Estimates from a network trained on simulations for real and hypothetical materials (not calculations)

[ML-r²SCAN+rVV10] AuSnF3 in P-1: estimated E_g^SOC = 0.7 eV